Machine-learning estimates, not calculations

Crystal & Functional & Remark & Work of separation [J/m²] \\
\hline
tetragonal HgI2(001)/orthorhombic P(010) stack & ML-r2SCAN+rVV10 & - & 0.2 \\
body-centered tetragonal In(101)/orthorhombic KAs(010) stack & ML-r2SCAN+rVV10 & this method failed a lab check: work of separation & 0.4 \\
Pmmn Ag3Sn(100) on C2/m Ni3Sn4(001) & ML-r2SCAN+rVV10 & - & 1.6 \\
orthorhombic TiGe2(111)/CrB-type NiB(110) stack & ML-r2SCAN+rVV10 & - & 3.1 \\
C2/m TaSb2(10-1) on Fd-3m LaRh2(100) & ML-r2SCAN+rVV10 & - & 2.6 \\
cubic LuS(100)/hexagonal Li3As(0001) stack & ML-r2SCAN+rVV10 & this method failed a lab check: work of separation & 0.8 \\
fcc Au(110)/cubic PbSe(110) stack & ML-r2SCAN+rVV10 & this method failed a lab check: work of separation & 1.2 \\
Au(001) in contact with Li-terminated LiAlO2(101) & ML-r2SCAN+rVV10 & this method failed a lab check: a work of adhesion's change between two substrates & 0.6 \\
cubic ZrN(100)/orthorhombic BaSi2O5(100) stack & ML-r2SCAN+rVV10 & this method failed a lab check: work of separation & 0.5 \\
Fm-3m Ir(100) on P-3m1 NiTe2(0001) & ML-r2SCAN+rVV10 & - & 2.7 \\
tetragonal SrNb4O6(001)/wurtz-stannite AgCd2GaS4(100) stack & ML-r2SCAN+rVV10 & this method failed a lab check: work of separation & 1.1 \\
orthorhombic CuTe(001)/orthorhombic RbO(011) stack & ML-r2SCAN+rVV10 & this method failed a lab check: work of separation & 0.3 \\
tetragonal ZrSiSe(001)/β-Mg2V2O7(001) stack & ML-r2SCAN+rVV10 & this method failed a lab check: work of separation & 0.3 \\
hexagonal Hf(0001)/tetragonal TaO2(101) stack & ML-r2SCAN+rVV10 & - & 3.5 \\
hexagonal PbI2(0001)/cubic BeS(111)B stack & ML-r2SCAN+rVV10 & - & 0.3 \\
cubic ZrC(100)/cubic Nb3Sn(100) stack & ML-r2SCAN+rVV10 & - & 2.9 \\
Pm-3m AuZn(110) on F-43m ZnTe(110) & ML-r2SCAN+rVV10 & this method failed a lab check: work of separation & 0.8 \\
I-42d CuAlS2(110) on F-43m LuNiSb(110) & ML-r2SCAN+rVV10 & - & 1.3 \\
Pm-3m ZrRu(110) on Fm-3m Na2O(110) & ML-r2SCAN+rVV10 & this method failed a lab check: work of separation & 1.9 \\
hexagonal Pr(0001)/trigonal SrMg2N2(0001) stack & ML-r2SCAN+rVV10 & this method failed a lab check: work of separation & 1.7 \\
antifluorite Rh2P(110)/FeB-type ZrGe(110) stack & ML-r2SCAN+rVV10 & - & 3.2 \\
tetragonal Ta2B(001)/tetragonal ZrAl3(001) stack & ML-r2SCAN+rVV10 & - & 4.3 \\
tetragonal V5Si3(100)/trirutile MgTa2O6(100) stack & ML-r2SCAN+rVV10 & this method failed a lab check: work of separation & 2.2 \\
cubic CaO(100)/TiO2(112) (I41/amd) stack & ML-r2SCAN+rVV10 & - & 0.5 \\